Task: estimate the ML-r2SCAN result for Ba$_5$HSb$_3$ (I4/mcm).
Answer: hole effective mass 0.50 m_e